# Learned estimates of DFT results for materials that may not exist

Compound	Method	Remark	WF_eff [eV]
InY/SiO₂ interface	ML-r2SCAN	a learned potential made the glass; this method failed a lab check	3.42
Sb₃Pt/Al₂O₃ interface	ML-r2SCAN	a learned potential made the glass; this method failed a lab check	4.73
BaSi on amorphous HfO2 with 4.5 O/nm² between them	ML-r2SCAN	a learned potential made the glass; this method failed a lab check	3.43
crystalline Ni₃Al/Al₂O₃ interface, with 2 O/nm² at the interface	ML-r2SCAN	a learned potential made the glass; this method failed a lab check	4.90